Machine-learning estimates, not calculations

| Compound | Theory | Remark | Result |
|---|---|---|---|
| P3121 GaPO4(0001) on R-3m KLaTe2(0001) | ML-estimated r2SCAN+rVV10 | - | interface separation energy 0.89 J m-2 |
| Ho(10-11) (P6<sub>3</sub>/mmc)/NbP(101) (I4<sub>1</sub>md) junction | ML-estimated r2SCAN+rVV10 | - | interface separation energy 3.99 J m-2 |
| TiAl(101) on NbO(110) (niobium monoxide structure) | ML-estimated r2SCAN+rVV10 | this method has passed no lab check, and failed one on pairs that react | work of interfacial separation per unit area 3.19 J m-2 |
| Pt<sub>2</sub>Si(101) (I4/mmm)/WTe<sub>2</sub>(001) (Pmn2<sub>1</sub>) junction | ML-estimated r2SCAN+rVV10 | - | interface separation energy 0.84 J m-2 |
| MnPt(110) (P4/mmm)/TaB<sub>2</sub>(0001) (P6/mmm) junction | ML-estimated r2SCAN+rVV10 | - | interface separation energy 4.68 J m-2 |
| KPrO<sub>2</sub>(10-14) (R-3m)/ZrO<sub>2</sub>(001) (P4<sub>2</sub>/nmc) junction | ML-estimated r2SCAN+rVV10 | - | interface separation energy 1.1 J m-2 |
| Ni<sub>2</sub>In<sub>3</sub>(0001) (P-3m1)/Li<sub>2</sub>Te(111) (Fm-3m) junction | ML-estimated r2SCAN+rVV10 | this method failed a lab check: work of separation | interface separation energy 0.85 J m-2 |
| TmAu(100) (Pm-3m)/RhSi(100) (P2<sub>1</sub>3) junction | ML-estimated r2SCAN+rVV10 | - | interface separation energy 3.37 J m-2 |